Estimates, from a fitted model

For each compound: ML-estimated Young modulus [GPa]; ML-estimated volume per atom [Å^3]; ML-estimated enthalpy of formation [eV/atom]; ML-estimated thermal conductivity [W/(m K)]
Sc3Si | 120 21.1 -0.62 3.90
Fe6La | 130 15.06 0.00 12.7
Zr2Al0.5Pb0.5C | 210 17.59 -0.80 23.7
SrH2O2 | 48 11.96 -2.01 8.1
ScHfTiTaNbC5 | 440 11.62 -0.92 20.9
Ti0.6Ta0.4 | 76 17.72 -0.02 12.2
Ti0.54Ta0.38Zr0.072Mg0.008N | 440 10.13 -1.59 23.8
Ta5.42Ti2.58S0.02 | 120 18.00 -0.03 13.7
Ce3Al4Ge4 | 120 21.6 -0.65 3.69
HfScTaNbNiC5 | 360 11.18 -0.67 14.4
Ni16V6Si7 | 240 11.68 -0.49 3.62
La0.5Nd2.5NbO7 | 170 14.28 -3.56 0.88
La2Tl2Er2Ge6O21 (space group C2/m) | 120 13.95 -2.40 2.25
Mn2Sb1.84Nb0.16O7 (space group Fd-3m) | 200 11.74 -1.90 5.4
CoTaHfC3 | 380 10.71 -0.55 12.9
ZrTa2 | 90 20.0 -0.05 16.3
Rh2Pt3Fe11 | 170 13.41 -0.14 30.7
Hf3MnC2 | 270 14.20 -0.80 11.3
Mo0.97Fe0.03 | 320 15.42 0.00 108
AlZr2N | 240 16.01 -1.22 28.3
CuSr | 26 31.3 -0.06 50.0
K2C2As7 | 23 26.5 0.12 2.33
CeSi3 | 150 18.33 -0.54 18.0
Fe3.7Zn0.3N0.86 | 180 11.05 -0.07 8.9